Crystal & Symmetry & Case & Functional & Remark & Result \\
\hline
orthorhombic ordered Mg$_{0.5}$Cd$_{0.5}$Sb & P2$_1$2$_1$2$_1$, no. 19 & - & ML-DD-RSH-CAM with spin-orbit coupling & - & estimated band gap 0.79 eV \\
trigonal Ca$_3$La$_3$Cu$_4$ & P3m1, no. 156 & - & ML-r2SCAN+rVV10, quasi-harmonic to first order & - & direction-averaged linear expansion coefficient α$_L$(300 K) computed with the r2SCAN functional 14.2 10⁻⁶/K \\
NiGeS3 & C2/m & - & ML-r2SCAN and r2SCAN+rVV10 & - & ion-clamped dielectric constant 6.91 \\
amorphous Nd$_{0.7}$La$_{0.3}$O$_{1.5}$/4H-SiC insulator-semiconductor interface & - & - & ML-r2SCAN with hybrid band edges & a learned potential made the glass; this method failed a lab check; 4f levels left out & conduction band discontinuity (barrier for electrons) -0.18 eV \\
Ba8Pd2Cu & C2/m & neutral Cu vacancy, Cu-rich & ML-r²SCAN & - & defect formation enthalpy ΔH$_f$ 0.05 eV \\
orthorhombic Cs$_4$KPuZnTe$_{13}$ & Cmcm, no. 63 & - & ML-r2SCAN and r2SCAN+rVV10 & - & static k value 13.1 \\
orthorhombic BaLaAuTeS$_2$ & Cmcm, no. 63 & - & ML-r²SCAN & - & static k value 16.2 \\
cubic Bi$_{12}$SiO$_{20}$ & I23, no. 197 & substitutional C on the O site (C$_{O}$), in the growth that favours it most & ML-r2SCAN with HSE06 band edges & further charges may be stable & formation energy (E$_F$ = E$_g$/2) 3.96 eV \\